Surrogate-model predictions

According to ML-predicted r2SCAN+rVV10, SiS<sub>2</sub>(100) (Ibam) covered by LaCuOSe(101) (P4/nmm) has an interface separation energy of 0.26 J m-2. At the ML-predicted r2SCAN+rVV10 level, LaOBr(001) (P4/nmm) covered by MgI<sub>2</sub>(0001) (P-3m1) shows an interface separation energy of 0.16 J m-2. At the ML-predicted r2SCAN+rVV10 level, SrZrO<sub>3</sub>(001) (Pnma) covered by PbF<sub>2</sub>(110) (Fm-3m) shows an interface separation energy of 1.38 J m-2. According to ML-predicted r2SCAN+rVV10, C2/c ZnSiO3(110) on I-42d SiO2(110) has an interface separation energy of 1.7 J m-2.